Estimates, from a fitted model

Columns: ML-estimated energy gap [eV]; ML-estimated volume per atom V₀ [Å³ per atom]; ML-estimated formation enthalpy [eV/atom]
VAgSe2O7 2.4 13.6 -1.25
AlPS 2.2 17.0 -0.87
AgHg2Br5 2.5 30 -0.57
H$_6$BaC$_4$O$_4$ 4.8 10.4 -0.95
H$_2$MgSe$_2$ 3.8 19.4 -0.62
K2Mg2IrBr10 2.0 31 -1.37
ClMnO$_4$Sb$_2$ 2.5 16.9 -1.60
BiOsS 0.59 19.4 -0.17
orthorhombic K$_2$O$_2$Sn (Immm) 2.9 22 -1.61
TeO1.94Se0.06 3.4 15.1 -1.10
Cu$_{0.68}$Ag$_{0.3}$In$_{0.8}$Ga$_{0.2}$Te$_2$ 1.0 30 -0.32
Au$_3$KSe$_2$ 1.8 27 -0.37
CdS$_3$Ta 0.9 21 -0.91
Cs5Bi6Br27S 2.4 37 -1.02
AgBiHgS$_3$ 1.4 23 -0.25
H$_6$InN$_7$Rh$_4$ 1.8 8.7 0.00
CsPbBr$_{1.6}$Cl$_{1.4}$ 2.6 37 -1.54
Er$_2$OSe$_2$ 2.2 21 -2.75
BN$_9$Zr$_6$ 2.2 11.5 -1.66
CsY$_{0.9}$Tm$_{0.1}$CdSe$_3$ 2.5 31 -1.56
cubic Cs$_2$In$_{0.1}$AgSb$_{0.9}$Br$_6$ (Fm$\bar{3}$m) 2.2 35 -1.25
Co$_{0.55}$Sn$_{0.45}$O$_2$ 1.5 10.6 -1.36
rhombohedral Al$_{0.3}$In$_{0.7}$F$_3$ (R$\bar{3}$c) 7.4 13.3 -3.14
orthorhombic EuKS$_3$Sc (Cmcm) 2.0 24 -2.16